{"formula": "Mg2ScAl3H16", "sg": "P-1", "xc": "ML-r²SCAN+rVV10", "hole mass [m_e]": 1.99}
{"formula": "C16H16ClNTi2S2", "sg": "Pc", "xc": "ML-r²SCAN+rVV10", "hole mass [m_e]": 8.1}
{"formula": "ZnKAsO4", "sg": "P21", "xc": "ML-r2SCAN meta-GGA", "hole mass [m_e]": 7.4}
{"formula": "Ba4B8WO19", "sg": "Pna21", "xc": "ML-r2SCAN meta-GGA", "hole mass [m_e]": 18.8}